Surrogate-model predictions

At the ML-predicted r2SCAN meta-GGA level, interstitial Pt diffusion in Si (Fd-3m) (diamond-cubic, doubly positive) shows a migration barrier of 0.87 eV.

At the ML-HSE06 hybrid DFT level, the (Re_Hf–W_Hf) defect complex in ferroelectric orthorhombic HfO₂ (remark: shallow levels aren't counted) shows an E(-5/-7) - E_VBM of 5.69 eV.

At the surrogate HSE06 hybrid DFT level, a N atom occupying an O lattice site complexed with an interstitial vanadium atom in low quartz (SiO₂) (remark: shallow levels aren't counted) shows an E(+2/+1) - E_VBM of 1.34 eV.

According to surrogate HSE06 hybrid DFT, the (F_S–N_S) defect complex in zincblende ZnS has a binding energy Eb (EF at the VBM, energy cost of separating the pair) of 0.39 eV.

At the estimated r2SCAN meta-GGA level, interstitial Mo diffusion in SnO (P4/nmm) (tetragonal, singly positive) shows a migration barrier of 0.97 eV.

According to estimated HSE06 hybrid DFT, the (Cr_Ge–v_Si) defect complex in zincblende Si₀.₅Ge₀.₅ (F-43m) (an ordered alloy) (remark: shallow levels aren't counted) has an E(0/-1) - E_VBM of 0.43 eV.

According to ML-HSE06 hybrid DFT, the (Cu_Zr–v_O) defect complex in monoclinic ZrO₂ (P2₁/c) (remark: shallow levels aren't counted) has an E(+2/+1) - E_VBM of 0.59 eV.

According to ML-HSE06 hybrid DFT, Ba on Si's site next to W on Si's site in HfSiO4 (I41/amd) has a binding energy Eb (Ba_Si⁻² + W_Si⁺¹ → (Ba_Si–W_Si)⁻¹, energy cost of separating the pair) of 0.81 eV.

According to estimated HSE06 hybrid DFT, the (I_S–N_S) defect complex in molybdenite (MoS₂) (P6₃/mmc) has a binding energy Eb (EF at the CBM, energy cost of separating the pair) of 0.6 eV.

According to estimated HSE06 hybrid DFT, Zr on Al's site next to interstitial C in alpha-Al2O3 (R-3c) has a binding energy Eb (Zr_Al⁺¹ + Cᵢ⁺¹ → (Zr_Al–Cᵢ)⁺², energy cost of separating the pair) of 0 eV.

At the ML-predicted r2SCAN meta-GGA level, S migration by the interstitial mechanism in SnO2 (P42/mnm) (rutile, charge 0) shows a migration barrier of 0.57 eV.

According to ML-r2SCAN meta-GGA, interstitial W diffusion in GaN (P6₃mc) (wurtzite, net charge +4) has a migration barrier of 1.5 eV.

At the ML-r2SCAN meta-GGA level, interstitial Au diffusion in BAs (F-43m) (zinc-blende, singly negative) shows a migration barrier of 1.42 eV.

At the estimated HSE06 hybrid DFT level, Ti-vacancy-assisted migration of Ti-site Ni in TiO₂ (I4₁/amd) (anatase, doubly positive) shows a migration barrier of 2.39 eV.

At the surrogate HSE06 hybrid DFT level, Ag on Ga's site next to Al on Ga's site in beta-Ga2O3 (C2/m) shows a binding energy Eb (neutral defects, energy cost of separating the pair) of 0.07 eV.

At the surrogate HSE06 hybrid DFT level, the (Ca_In–P_In) defect complex in cubic In₂O₃ (remark: shallow levels aren't counted) shows an E(+2/+1) - E_VBM of 0.33 eV.

At the ML-HSE06 hybrid DFT level, the (Li_Zr–Mn_Zr) defect complex in ordered Hf₀.₅Zr₀.₅O₂ (Pc) (an ordered alloy) shows a binding energy Eb (Li_Zr⁻¹ + Mn_Zr⁰ → (Li_Zr–Mn_Zr)⁻¹, energy cost of separating the pair) of 0.69 eV.

According to estimated HSE06 hybrid DFT, B on Si's site next to I on C's site in 4H-SiC (P63mc) (remark: shallow levels aren't counted) has an E(+2/+1) - E_VBM of 2.35 eV.

At the ML-estimated r2SCAN meta-GGA level, interstitial P diffusion in BeO (P6₃mc) (wurtzite, singly negative) shows a migration barrier of 1.5 eV.

According to ML-predicted HSE06 hybrid DFT, the (Ca_La–W_La) defect complex in hexagonal La₂O₃ has a binding energy Eb (Ca_La⁻¹ + W_La⁻³ → (Ca_La–W_La)⁻⁴, energy cost of separating the pair) of -0.17 eV.

According to ML-estimated r2SCAN meta-GGA, Ge-vacancy-assisted migration of Ge-site Sb in Ge (Fd-3m) (diamond-cubic, singly positive) has a migration barrier of 0.98 eV.

At the surrogate HSE06 hybrid DFT level, interstitial vanadium diffusion in Si₃N₄ (P6₃/m) (β-phase, triply positive) shows a migration barrier of 0.76 eV.

According to ML-HSE06 hybrid DFT, Ga on As's site next to P on Ga's site in zinc-blende GaAs (F-43m) (remark: shallow levels aren't counted) has an E(+1/0) - E_VBM of 0.11 eV.

At the estimated HSE06 hybrid DFT level, the (Re_Mg–Sc_Mg) defect complex in periclase (MgO) (remark: shallow levels aren't counted) shows an E(+4/+3) - E_VBM of 1.61 eV.

At the estimated HSE06 hybrid DFT level, the (Mg_Ga–Re_Ga) defect complex in zincblende GaSb shows a binding energy Eb (neutral defects, energy cost of separating the pair) of 0.57 eV.

According to surrogate HSE06 hybrid DFT, interstitial Mg diffusion in AlN (P6₃mc) (wurtzite, net charge 0) has a migration barrier of 1.2 eV.

According to surrogate HSE06 hybrid DFT, the (N_O–Si_In) defect complex in ZnGaInO₄ (P2/m) (an ordered alloy) has a binding energy Eb (neutral defects, energy cost of separating the pair) of 1.47 eV.

At the estimated HSE06 hybrid DFT level, Ge on C's site next to a vacancy of C in C (Fd-3m) shows a binding energy Eb (Ge_C⁰ + v_C⁺¹ → (Ge_C–v_C)⁺¹, energy cost of separating the pair) of 5.86 eV.

According to ML-estimated r2SCAN meta-GGA, N-vacancy-assisted migration of N-site I in Si₂N₂O (Cmc2₁) (orthorhombic, singly negative) has a migration barrier of 4.67 eV.

At the ML-estimated HSE06 hybrid DFT level, Se on O's site next to Sr on Y's site in cubic Y2O3 (Ia-3) shows a binding energy Eb (Se_O⁰ + Sr_Y⁻¹ → (Se_O–Sr_Y)⁻¹, energy cost of separating the pair) of 0.16 eV.

According to surrogate r2SCAN meta-GGA, interstitial As diffusion in Sc₂O₃ (Ia-3) (bixbyite, triply positive) has a migration barrier of 2 eV.

At the ML-estimated HSE06 hybrid DFT level, the (N_S–Liᵢ) defect complex in 2H-WS₂ (P6₃/mmc) shows a binding energy Eb (EF at the VBM, energy cost of separating the pair) of 0.7 eV.